Surrogate-model predictions (not first-principles results)

Calculations on P-3m1 La2O2S(0001) on top of Fm-3m LiH(100) with ML-r2SCAN+rVV10 (remark: this method failed a lab check) yield a work of separation of 0.59 J/m².

With ML-DFT-r2SCAN, we obtain for a neutral O-site vacancy in Sr2B10O17 (No. 2) (oxygen-rich environment) a defect formation energy of 5.78 eV.

Calculations on Y4Sb3Se (No. 65) with ML-DFT-r2SCAN yield an estimated bandgap of 0.00 eV.

Calculations on ordered Ba0.25Sr0.75PbS2 (No. 2) with ML-DFT-HSE06 yield an estimated bandgap of 2.52 eV.